At the ML-r²SCAN level, paired La-on-Re and Re-on-La antisites in La3Re5O22 [R-3] (charge: 0) shows an energy to exchange two nearby atoms of 5.99 eV. According to ML-r²SCAN, Al and Mg on each other's sites in Ag2MgAlF7 [Imma] (charge: 0) has an energy to exchange two nearby atoms of 0.55 eV. At the ML-r²SCAN level, paired Sb-on-Ba and Ba-on-Sb antisites in LuBaSbO [P4/nmm] (charge: 0) shows an energy to exchange two nearby atoms of 7.23 eV. At the ML-r²SCAN level, paired Ga-on-Zn and Zn-on-Ga antisites in ZnGaCo4Ni3 [Pm-3m] (charge: 0) shows an energy to exchange two nearby atoms of -0.05 eV.